Estimates from a network trained on simulations for known or invented materials (not calculations).

compound  symmetry  case  functional  remark  VBM depth below vacuum [eV]
CoSbSe (100)  #198  from the bulk band edges  ML-DFT-HSE06  -  5.36
MnSeO3  P21/c  (102) surface, from the bulk band edges  ML-DFT-HSE06  -  6.49
Sc2Ge3O8 (01-1)  #2  from the bulk band edges  ML-DFT-HSE06  -  7.38
CdFeTe2  P-4m2  (001) surface, from the bulk band edges  ML-DFT-HSE06  -  5.53
BaThTe3 (010)  #62  from the bulk band edges  ML-r2SCAN+rVV10  -  4.60
K2CrF5  R-3  (10-10) surface, from the bulk band edges  ML-r2SCAN+U  -  5.25
CdBeS2 (101)  #122  from the bulk band edges  ML-DFT-HSE06  -  6.85
CoSb2S2O4F12 (001)  #2  from the bulk band edges  ML-DFT-HSE06  -  9.23
Na2VO2(PO4)  #12  (20-1) surface, from the bulk band edges  ML-DFT-r2SCAN  -  7.17
Sr2InO3F (100)  #129  from the bulk band edges  ML-DFT-HSE06  -  4.64
Sr2MoNbO6 (110)  #225  from the bulk band edges  ML-DFT-HSE06  -  4.50
CaTiO3  P4mm  (210) surface, from the bulk band edges  ML-DFT-r2SCAN  -  6.12
NaAg2(GeO4)2(OH)2  C2/m  (20-1) surface, from the bulk band edges  ML-DFT-HSE06  -  7.94
La2WO5 (100)  #62  from the bulk band edges  ML-DFT-HSE06  -  3.43
ScTa6InO18 (01-13)  #164  from the bulk band edges  ML-DFT-HSE06  -  8.78
Sr5Sb3H  P63/mcm  (0001) surface, from the bulk band edges  ML-DFT-HSE06  -  2.39
Zn2MgTeO6 (111)  #225  from the bulk band edges  ML-DFT-r2SCAN  -  6.37
ErCrCo3O6F5 (001)  #12  from the bulk band edges  ML-DFT-HSE06  4f levels left out  8.55
LiHo3GeS7 (10-10)  #173  from the bulk band edges  ML-DFT-HSE06  4f levels left out  6.12
Ca2Hf7O16 (01-12)  #148  from the bulk band edges  ML-DFT-HSE06  -  7.33
CaBeO2 (102)  #122  from the bulk band edges  ML-DFT-r2SCAN  -  5.04
In3AsP2 (211)  #24  from the bulk band edges  ML-r2SCAN+rVV10  -  5.23
DyTa3Sn3S15  P6322  (11-24) surface, from the bulk band edges  ML-r2SCAN+rVV10  4f levels left out  6.36
As2O5 (011)  #59  from the bulk band edges  ML-DFT-HSE06  -  10.04